{"compound": "rhombohedral Li9Mn2Ni11Te30", "space_group": "R-3m", "method": "ML-HSE06", "estimated band gap [eV]": 0.0}
{"compound": "triclinic PtIn2Se5", "space_group": "P-1", "method": "ML-G0W0 with spin-orbit coupling", "estimated band gap [eV]": 1.0}